Predictions of a model fitted to DFT for possibly hypothetical materials (not first-principles results):

compound	theory	remark	static relative permittivity
amorphous Ti56Zr39Bi5 oxide	ML-r2SCAN	a learned potential made the glass	27.8
a-Ga2O3–In2O3–HfO2 (38.5 mol% Ga2O3, 32.5 mol% In2O3, 29.1 mol% HfO2)	ML-r2SCAN	a learned potential made the glass	14.7
a-SiO2–Nb2O5–HfO2 (52.1 mol% SiO2, 21.2 mol% Nb2O5, 26.7 mol% HfO2)	ML-r2SCAN	a learned potential made the glass	10.0
amorphous Hf97Si3 oxynitride with 16% N	ML-r2SCAN	a learned potential made the glass	20.7
a-Hf0.68Zr0.32O0.84N0.77	ML-r2SCAN	a learned potential made the glass	26.6
a-Ge11As6Te5Se78 (at.%)	ML-r2SCAN	a learned potential made the glass	9.4
amorphous Al73Ni16Sr11 oxide	ML-r2SCAN	a learned potential made the glass	9.4
amorphous Si54B46 oxynitride with 16% N	ML-r2SCAN	a learned potential made the glass	4.03
a-La2O3–Y2O3–SiO2 (39.2 mol% La2O3, 27.5 mol% Y2O3, 33.3 mol% SiO2)	ML-r2SCAN	a learned potential made the glass	19.2
a-P0.67Sr0.33O1.46N0.36	ML-r2SCAN	a learned potential made the glass	7.9
a-SnO2–In2O3–WO3 (73.6 mol% SnO2, 22.7 mol% In2O3, 3.7 mol% WO3)	ML-r2SCAN	a learned potential made the glass	15.4
a-Nb2O5–TiO2–HfO2 (24.2 mol% Nb2O5, 43.5 mol% TiO2, 32.3 mol% HfO2)	ML-r2SCAN	a learned potential made the glass	23.8
a-Al2O3–SiO2–B2O3 (53.7 mol% Al2O3, 37.4 mol% SiO2, 8.9 mol% B2O3)	ML-r2SCAN	a learned potential made the glass	6.72
a-HfO2-TeO2-ZrO2 (molar ratio 69:17:14)	ML-r2SCAN	a learned potential made the glass	19.1
amorphous Si64Ca23Y13 oxynitride with 19% N	ML-r2SCAN	a learned potential made the glass	9.0
a-SnO2–Ga2O3–Y2O3 (75 mol% SnO2, 20 mol% Ga2O3, 5 mol% Y2O3)	ML-r2SCAN	a learned potential made the glass	14.1